These calculated values have been blurred a little, so none is exact

| compound | space group | system | theory | transition level below conduction band (0/-2) [eV] |
|---|---|---|---|---|
| monoclinic HfO2 | P21/c | Sn on Hf's site next to W on Hf's site | approximate HSE06 | 0.67 |